Properties predicted by machine learning for real and hypothetical materials.

1. crystalline Tl3Hf on amorphous ZrO2: ML-DFT (r2SCAN) (remark: a learned potential made the glass; this method failed a lab check) Φ_m,eff 3.64 eV